## InAs with an a-Si₀.₇La₀.₃O₁.₈₅ overlayer
ML-r2SCAN with hybrid band edges results
remark: a learned potential made the glass; this method failed a lab check
electron barrier: 4.49 eV

## D019 Ti₃Al(10-10) on an orthorhombic LaYO₃(110) substrate
ML-r2SCAN+rVV10 with HSE06 band edges results
remark: this method failed a lab check
electron barrier: 2.04 eV